# Machine-learning estimates for materials that may not exist (not first-principles results)

formula & symmetry & system & functional & result \\
\hline
triclinic ZrSnMoO$_{7}$ & No. 2 & V$_\text{Mo}$ migration, ion charge: 3, path: the easiest & ML-HSE06 on a learned potential's paths & diffusion barrier 2.51 eV \\
monoclinic SmMnO$_{4}$Cl & No. 12 & - & ML-r²SCAN & ε(0) 11.3 \\